# Approximate values from a learned model for known or invented materials (not simulated directly)

Within ML-r2SCAN with HSE06 band edges, Ti vacancy in Pb2HfTiO6 [I4mm] (in the growth that favours it most) (remark: further charges may be stable) is found to have an E$_f$(q = 0, E$_F$ = E$_{VBM}$) of 4.96 eV.

Within ML-r2SCAN with HSE06 band edges, a Li interstitial defect in LaMo(PO$_4$)$_2$ [P$\bar{3}$m1] (growth conditions most conducive to defect formation) (remark: further charges may be stable) is found to have an E$_f$(q = 0, E$_F$ = E$_{VBM}$) of 2.16 eV.

An Al atom occupying a Be lattice site in Zn$_3$BeSe$_4$ [I$\bar{4}$2m] (growth conditions most conducive to defect formation) was studied in ML-r2SCAN with HSE06 band edges (remark: further charges may be stable), where its E$_f$(q = 0, E$_F$ = E$_{VBM}$) equals 1.40 eV.

A La-on-Bi antisite defect in LaBi$_3$S$_6$ [P2$_1$/m] (growth conditions most conducive to defect formation) was studied in ML-r2SCAN+rVV10 with HSE06 band edges (remark: further charges may be stable), where its E$_f$(q = 0, E$_F$ = E$_{VBM}$) equals 0.08 eV.

Within ML-r2SCAN with HSE06 band edges, a Gd atom occupying a Mg lattice site in low-pressure magnesium boronitride (growth conditions most conducive to defect formation) (remark: further charges may be stable) is found to have an E$_f$(q = 0, E$_F$ = E$_{VBM}$) of 1.36 eV.

Within ML-r2SCAN with HSE06 band edges, a Cr atom occupying a Ti lattice site in ordered Hf$_{0.5}$Ti$_{0.5}$O$_2$ [P$\bar{1}$] (growth conditions most conducive to defect formation) (remark: further charges may be stable) is found to have an E$_f$(q = 0, E$_F$ = E$_{VBM}$) of 0.57 eV.

La vacancy in La3Cu2MoS2NO7 [P-1] (in the growth that favours it most) was studied in ML-r2SCAN with HSE06 band edges (remark: further charges may be stable), where its E$_f$(q = 0, E$_F$ = E$_{VBM}$) equals 3.98 eV.

Within ML-r2SCAN with HSE06 band edges, Ni on Mg's site in MgSiO3 [R-3] (in the growth that favours it most) (remark: further charges may be stable) is found to have an E$_f$(q = 0, E$_F$ = E$_{VBM}$) of 0.13 eV.

A Cd-on-S antisite defect in ordered Mg$_{0.25}$Cd$_{0.75}$S [I$\bar{4}$2m] (growth conditions most conducive to defect formation) was studied in ML-r2SCAN with HSE06 band edges (remark: further charges may be stable), where its E$_f$(q = 0, E$_F$ = E$_{VBM}$) equals 2.93 eV.

Within ML-r2SCAN with HSE06 band edges, a La atom occupying a Sr lattice site in Sr$_2$CaBN$_3$ [P4/mmm] (growth conditions most conducive to defect formation) (remark: further charges may be stable) is found to have an E$_f$(q = 0, E$_F$ = E$_{VBM}$) of 0.69 eV.

An Er atom occupying a Ga lattice site in ordered GaSb$_{0.5}$As$_{0.5}$ [I$\bar{4}$2d] (growth conditions most conducive to defect formation) was studied in ML-r2SCAN+rVV10 with HSE06 band edges (remark: further charges may be stable), where its E$_f$(q = 0, E$_F$ = E$_{VBM}$) equals 2.25 eV.

Within ML-r2SCAN with HSE06 band edges, an As atom occupying a Sb lattice site in ScPtSb [F$\bar{4}$3m] (growth conditions most conducive to defect formation) (remark: further charges may be stable) is found to have an E$_f$(q = 0, E$_F$ = E$_{VBM}$) of 0.18 eV.

Within ML-r2SCAN with HSE06 band edges, a Tb atom occupying a Sr lattice site in CaSr$_2$O$_3$ [P3] (growth conditions most conducive to defect formation) (remark: further charges may be stable) is found to have an E$_f$(q = 0, E$_F$ = E$_{VBM}$) of 0.93 eV.

Within ML-r2SCAN+rVV10 with HSE06 band edges, a Li atom occupying a Cd lattice site in ordered Hg$_{0.25}$Cd$_{0.75}$Te [I$\bar{4}$2m] (growth conditions most conducive to defect formation) (remark: further charges may be stable) is found to have an E$_f$(q = 0, E$_F$ = E$_{VBM}$) of 0.79 eV.

Within ML-r2SCAN with HSE06 band edges, S on P's site in MnP4 [Cc] (in the growth that favours it most) (remark: further charges may be stable) is found to have an E$_f$(q = 0, E$_F$ = E$_{VBM}$) of 1.36 eV.

Within ML-r2SCAN with HSE06 band edges, an As atom occupying a P lattice site in SrAgP [P6$_3$/mmc] (growth conditions most conducive to defect formation) (remark: further charges may be stable) is found to have an E$_f$(q = 0, E$_F$ = E$_{VBM}$) of 0.13 eV.

A vacant Ba site in BaEr$_4$Si$_5$O$_{17}$ [P2$_1$/m] (growth conditions most conducive to defect formation) was studied in ML-r2SCAN with HSE06 band edges (remark: further charges may be stable), where its E$_f$(q = 0, E$_F$ = E$_{VBM}$) equals 4.28 eV.

A F atom occupying a Te lattice site in cadmium(II) telluride [P6$_4$22] (growth conditions most conducive to defect formation) was studied in ML-r2SCAN+rVV10 with HSE06 band edges (remark: further charges may be stable), where its E$_f$(q = 0, E$_F$ = E$_{VBM}$) equals 1.53 eV.

A vacant Zr site in magnesium fluorozirconate [R$\bar{3}$] (growth conditions most conducive to defect formation) was studied in ML-r2SCAN with HSE06 band edges (remark: further charges may be stable), where its E$_f$(q = 0, E$_F$ = E$_{VBM}$) equals 7.04 eV.

Within ML-r2SCAN with HSE06 band edges, the F self-interstitial in iridium(IV) fluoride [Fdd2] (growth conditions most conducive to defect formation) (remark: further charges may be stable) is found to have an E$_f$(q = 0, E$_F$ = E$_{VBM}$) of 1.68 eV.

Within ML-r2SCAN with HSE06 band edges, La vacancy in Y3LaO6 [Ia-3] (in the growth that favours it most) (remark: further charges may be stable) is found to have an E$_f$(q = 0, E$_F$ = E$_{VBM}$) of 6.08 eV.

A La atom occupying a Hg lattice site in Ag$_2$HgSiS$_4$ [I$\bar{4}$2m] (growth conditions most conducive to defect formation) was studied in ML-r2SCAN with HSE06 band edges (remark: further charges may be stable), where its E$_f$(q = 0, E$_F$ = E$_{VBM}$) equals 1.70 eV.

Within ML-r2SCAN with HSE06 band edges, a Br atom occupying an O lattice site in TiNb$_3$O$_6$ [R$\bar{3}$] (growth conditions most conducive to defect formation) (remark: further charges may be stable) is found to have an E$_f$(q = 0, E$_F$ = E$_{VBM}$) of 2.37 eV.

An O atom occupying a Sb lattice site in YPdSb [F$\bar{4}$3m] (growth conditions most conducive to defect formation) was studied in ML-r2SCAN with HSE06 band edges (remark: further charges may be stable), where its E$_f$(q = 0, E$_F$ = E$_{VBM}$) equals 4.19 eV.

Te on I's site in Cu2HgI4 [I-42m] (in the growth that favours it most) was studied in ML-r2SCAN+rVV10 with HSE06 band edges (remark: further charges may be stable), where its E$_f$(q = 0, E$_F$ = E$_{VBM}$) equals 0.92 eV.

A H interstitial defect in Zn$_2$GaO$_2$N [Cmc2$_1$] (growth conditions most conducive to defect formation) was studied in ML-r2SCAN with HSE06 band edges (remark: further charges may be stable), where its E$_f$(q = 0, E$_F$ = E$_{VBM}$) equals 1.80 eV.

Within ML-r2SCAN+rVV10 with HSE06 band edges, Se on P's site in Ba2In5P5 [Pnma] (in the growth that favours it most) (remark: further charges may be stable) is found to have an E$_f$(q = 0, E$_F$ = E$_{VBM}$) of 1.49 eV.

An Al atom occupying a B lattice site in YBSe$_3$ [P2$_1$/m] (growth conditions most conducive to defect formation) was studied in ML-r2SCAN+rVV10 with HSE06 band edges (remark: further charges may be stable), where its E$_f$(q = 0, E$_F$ = E$_{VBM}$) equals 0.57 eV.

An In atom occupying a Sn lattice site in Ca$_3$SnO [Pm$\bar{3}$m] (growth conditions most conducive to defect formation) was studied in ML-r2SCAN with HSE06 band edges (remark: further charges may be stable), where its E$_f$(q = 0, E$_F$ = E$_{VBM}$) equals 0.27 eV.

Within ML-r2SCAN with HSE06 band edges, Ca on La's site in La2ScAlO6 [P21/c] (in the growth that favours it most) (remark: further charges may be stable) is found to have an E$_f$(q = 0, E$_F$ = E$_{VBM}$) of 1.65 eV.

Nb on Mo's site in MgMoO4 [P2/c] (in the growth that favours it most) was studied in ML-r2SCAN with HSE06 band edges (remark: further charges may be stable), where its E$_f$(q = 0, E$_F$ = E$_{VBM}$) equals 2.47 eV.

Interstitial K in CsK2As [Fm-3m] (in the growth that favours it most) was studied in ML-r2SCAN+rVV10 with HSE06 band edges (remark: further charges may be stable), where its E$_f$(q = 0, E$_F$ = E$_{VBM}$) equals 2.11 eV.